ML estimates for possibly hypothetical materials:

When a selenium monovacancy in tetragonal MgBeSe$_2$ (No. 122) is calculated with ML-DD-RSH-CAM (remark: further charges may be stable), the (0/-1) acceptor level above the valence band is 3.9 eV. When a-SiO$_2$-Y$_2$O$_3$-SrO (19.4 mol% SrO and 14.3 mol% Y$_2$O$_3$, balance SiO$_2$) is calculated with an ML model of a learned potential, the mass per unit volume is 3.4 g/cm^3.